Surrogate-model predictions

Ibam Na3AgO2(110) on Ima2 Sr2In2O5(100) | estimated r2SCAN+rVV10 | work of separation 1.98 J/m²
PaAs (100)/Bi$_{2}$In$_{4}$S$_{9}$ (100) | estimated r2SCAN+rVV10 (remark: this method failed a lab check: work of separation) | work of separation 0.92 J/m²